# ML estimates for known or invented materials (not calculations)

UIBr3 [C2/m] by ML-r2SCAN+rVV10 -> hole mass 10.2 m₀
rhombohedral NaClO$_4$ [R3m] by ML-r2SCAN -> hole mass 6.6 m₀
monoclinic SnKCl$_3$ [Cm] by ML-r2SCAN+rVV10 -> hole mass 0.78 m₀
rhombohedral Si$_{12}$H$_{13}$IBr$_2$O$_4$ [R$\bar{3}$m] by ML-r2SCAN+rVV10 -> hole mass 2.02 m₀
orthorhombic ZnLiNaP$_2$O$_7$ [C222$_1$] by ML-r2SCAN -> hole mass 5.2 m₀
orthorhombic InF$_3$ [Cmcm] by ML-r2SCAN -> hole mass 4.9 m₀
tetragonal K$_2$TeIBrO$_4$ [P$\bar{4}$] by ML-r2SCAN+rVV10 -> hole mass 3.14 m₀
trigonal LiKSO$_4$ by ML-r2SCAN -> hole mass 5.8 m₀
monoclinic ScNaRbF$_5$ [C2/c] by ML-r2SCAN -> hole mass 17.9 m₀
monoclinic Co$_4$Ti$_{12}$K$_6$As$_4$O$_{41}$ [P2$_1$/c] by ML-r2SCAN+U -> hole mass 22.2 m₀
Sr2CaGe3O9 [P4/mmm] by ML-r2SCAN+rVV10, averaged at 300 K -> avg. m$_h$* 1.88 m₀
orthorhombic PdCoPb$_2$O$_5$ [Cmc2$_1$] by ML-r2SCAN+U -> hole mass 2.47 m₀
RbSmGaH7 [P63cm] by ML-r2SCAN -> hole mass 1.24 m₀
monoclinic ThLiKS$_3$ [P2$_1$/m] by ML-r2SCAN+rVV10 -> hole mass 2.88 m₀
orthorhombic Zn$_2$MgS$_3$ [Cmc2$_1$] by ML-r2SCAN -> hole mass 1.28 m₀
orthorhombic TlBa$_2$N$_2$F [Pnma] by ML-r2SCAN -> hole mass 1.67 m₀
trigonal NiBiKBr$_6$ [P312] by ML-r2SCAN+rVV10 -> hole mass 6.1 m₀
monoclinic PbIn$_3$Np$_2$K$_7$Br$_{20}$ [Cm] by ML-r2SCAN+rVV10 -> hole mass 7.2 m₀
trigonal InCdRbCl$_6$ [P312] by ML-r2SCAN+rVV10 -> hole mass 10.6 m₀
Ag6W10O33 [P1] by ML-r2SCAN -> hole mass 6.0 m₀
monoclinic Ni$_2$VO$_7$As [P2/m] by ML-r2SCAN+U -> hole mass 5.4 m₀
triclinic C$_{13}$H$_{15}$FS$_2$ [P$\bar{1}$] by ML-r2SCAN+rVV10 -> hole mass 6.4 m₀
PbB12H12 [P3] by ML-r2SCAN -> hole mass 2.35 m₀
orthorhombic AgLuSrSe$_2$S [Cmcm] by ML-r2SCAN+rVV10 -> hole mass 0.73 m₀